Approximate values from a learned model for possibly hypothetical materials:

At the ML-r²SCAN+U and HSE06 level, trigonal KCr₃O₈ in P-3, no. 147 shows an electronic permittivity of 3.66.
According to ML-r2SCAN, B1 NaH has an electronic permittivity of 2.76.
According to ML-r2SCAN, trigonal Ge(SO₃)₂ in P-3, no. 147 has an electronic permittivity by r2SCAN of 3.10.
According to ML-r2SCAN, monoclinic CsK₃Ga₁₂Se₈ in Pm, no. 6 has an electronic permittivity by r2SCAN of 9.4.